Estimates for ideal, clean interfaces

La2O3(110) [Ia-3] on a PbS(110) [Fm-3m] substrate by ML-estimated r²SCAN+rVV10 => interfacial work of separation 0.9 J/m^2
Cs(110) [Im-3m] on a CuInS2(101) [I-42d] substrate by ML-estimated r²SCAN+rVV10 (remark: this method failed a lab check: work of separation) => interfacial work of separation 1.1 J/m^2
MgMoN2(10-10) [P63/mmc] on a RuP2(010) [Pnnm] substrate by ML-estimated r²SCAN+rVV10 => interfacial work of separation 2 J/m^2
Nb(110) on Li-terminated LiAlO2(101) by ML-estimated r²SCAN+rVV10 (remark: this method failed a lab check: a work of adhesion's change between two substrates) => interfacial work of separation 1 J/m^2
BaNb4O6(001) [P4/mmm] on a CuTe(001) [Pmmn] substrate by ML-estimated r²SCAN+rVV10 => interfacial work of separation 0.9 J/m^2
InGaP2(100) [P-4m2] [zincblende (110)] on a Ba2MgWO6(100) [Fm-3m] substrate by ML-estimated r²SCAN+rVV10 => interfacial work of separation 0.8 J/m^2
HfRu(100) [Pm-3m] on a MgGeAs2(110) [I-42d] substrate by ML-estimated r²SCAN+rVV10 (remark: this method failed a lab check: work of separation) => interfacial work of separation 3.1 J/m^2
Fm-3m Co2MnSi(111) on Fm-3m Al(100) by ML-estimated r²SCAN+rVV10 => interfacial work of separation 4.2 J/m^2
Co(110) [Fm-3m] on a Sr2GeSe4(010) [Ama2] substrate by ML-estimated r²SCAN+rVV10 (remark: this method failed a lab check: work of separation) => interfacial work of separation 1.6 J/m^2
Pbam Ru5Si3(110) on I4/m Zr5Te4(100) by ML-estimated r²SCAN+rVV10 => interfacial work of separation 2.8 J/m^2
V2AlC(10-10) [P63/mmc] on an AgInS2(101) [I-42d] substrate by ML-estimated r²SCAN+rVV10 (remark: this method failed a lab check: work of separation) => interfacial work of separation 1.4 J/m^2
Pt2Si(100) [I4/mmm] on a Zr(0001) [P63/mmc] substrate by ML-estimated r²SCAN+rVV10 => interfacial work of separation 4.3 J/m^2